Surrogate-model predictions

Within ML-estimated HSE06, Pd in place of one Si atom paired with a C_i interstitial in 4H-SiC (remark: shallow levels aren't counted) is found to have a thermodynamic charge transition level (-1/-2) from the valence band of 2.65 eV.